{"formula": "Zr₅Nb₃Si₇Pt", "sg": "P4/nmm", "xc": "ML-DFT-r2SCAN", "mean interband ε2 from 800 to 2500 nm": 41}
{"formula": "intermetallic Sr₃PdPt₈", "sg": "R3̄m", "xc": "ML-DFT-r2SCAN", "mean interband ε2 from 800 to 2500 nm": 42}
{"formula": "Ba2ZnIn3Ga4", "sg": "P-4m2", "xc": "ML-DFT-r2SCAN", "mean interband ε2 from 800 to 2500 nm": 28}
{"formula": "intermetallic Sc₂PtGa", "sg": "Fm3̄m", "xc": "ML-DFT-r2SCAN", "mean interband ε2 from 800 to 2500 nm": 23}
{"formula": "C₂Pd₃B", "sg": "P4₃32", "xc": "ML-DFT-r2SCAN", "mean interband ε2 from 800 to 2500 nm": 39}
{"formula": "intermetallic Pt₆Cu₅Au", "sg": "Immm", "xc": "ML-DFT-r2SCAN", "mean interband ε2 from 800 to 2500 nm": 41}
{"formula": "U2Ti8CoN8", "sg": "C2/m", "xc": "ML-DFT-r2SCAN", "mean interband ε2 from 800 to 2500 nm": 43}
{"formula": "intermetallic TaZnCr", "sg": "Pm", "xc": "ML-r2SCAN+rVV10", "mean interband ε2 from 800 to 2500 nm": 39}
{"formula": "Er₄V₅ZnSi₃AsC₂", "sg": "P6̄m2", "xc": "ML-DFT-r2SCAN", "mean interband ε2 from 800 to 2500 nm": 31}
{"formula": "intermetallic Hf₅Zn", "sg": "Cmmm", "xc": "ML-DFT-r2SCAN", "mean interband ε2 from 800 to 2500 nm": 46}
{"formula": "Ge₂Bi₂Ru₄Pt₇", "sg": "Cmcm", "xc": "ML-DFT-r2SCAN", "mean interband ε2 from 800 to 2500 nm": 54}
{"formula": "intermetallic TiNbNi₉Al", "sg": "P4mm", "xc": "ML-DFT-r2SCAN", "mean interband ε2 from 800 to 2500 nm": 48}
{"formula": "Y₆C₂Ga", "sg": "Immm", "xc": "ML-DFT-r2SCAN", "mean interband ε2 from 800 to 2500 nm": 22}
{"formula": "Cu2Au2Ge", "sg": "C2/m", "xc": "ML-DFT-r2SCAN", "mean interband ε2 from 800 to 2500 nm": 43}
{"formula": "intermetallic ScAgSn", "sg": "P6̄2m", "xc": "ML-DFT-r2SCAN", "mean interband ε2 from 800 to 2500 nm": 26}
{"formula": "AuRh₄B₄ (gold rhodium boride)", "sg": "P4₂/n", "xc": "ML-DFT-r2SCAN", "mean interband ε2 from 800 to 2500 nm": 28}
{"formula": "intermetallic YRh₃Sn₂", "sg": "P6/mmm", "xc": "ML-DFT-r2SCAN", "mean interband ε2 from 800 to 2500 nm": 30}
{"formula": "intermetallic OsV₄Mo", "sg": "F4̄3m", "xc": "ML-DFT-r2SCAN", "mean interband ε2 from 800 to 2500 nm": 47}
{"formula": "PaN", "sg": "Fm-3m", "xc": "ML-DFT-r2SCAN", "mean interband ε2 from 800 to 2500 nm": 24}
{"formula": "ScAg7Cu5", "sg": "Imm2", "xc": "ML-DFT-r2SCAN", "mean interband ε2 from 800 to 2500 nm": 53}
{"formula": "Pt2Cu3O", "sg": "P4332", "xc": "ML-DFT-r2SCAN", "mean interband ε2 from 800 to 2500 nm": 39}
{"formula": "intermetallic Mg₆TiAg", "sg": "I4/mmm", "xc": "ML-DFT-r2SCAN", "mean interband ε2 from 800 to 2500 nm": 52}
{"formula": "intermetallic WAl", "sg": "Pm3̄m", "xc": "ML-DFT-r2SCAN", "mean interband ε2 from 800 to 2500 nm": 27}
{"formula": "SrCaRh₂Si₂ (strontium calcium rhodium silicide)", "sg": "P4mm", "xc": "ML-DFT-r2SCAN", "mean interband ε2 from 800 to 2500 nm": 20}